However they are worded, all statements below give machine-learned estimates of the named method's results, not calculations or measurements. Some random noise has been added.

The predicted defect binding energy (pair and separate parts all uncharged, positive means bound) for a defect pair in θ-Al2O3 with substitutional Si on the O site next to one P atom in place of a host Al atom, using ML-predicted HSE06, is about 3.08 eV.
Within the ML-predicted r2SCAN+rVV10 approximation, the relaxed separation work (lower of the values for leaving the impurity on the film or on the substrate) for an overlayer of Pt(111) on Ti-ended Ti2AlC(0001) (211 MAX structure) with O at a dose of 1.1e15 cm^-2 at the buried interface (remark: this method has passed no lab check, and failed one on pairs that react) takes the value about 0.8 J/m².
For a system consisting of a vacancy left by a missing Te atom and one Li atom in place of a host Zn atom side by side in ZnTe (F-43m), the ML-predicted HSE06 binding energy (separated minus paired, all defects neutral) is 2.0 eV.
The ML-predicted HSE06 prediction for the interstitial trapping energy of the defect in silicon made by adding an interstitial Nb atom to a dopant-vacancy complex of composition TeV (remark: all defects neutral) is 3.0 eV.
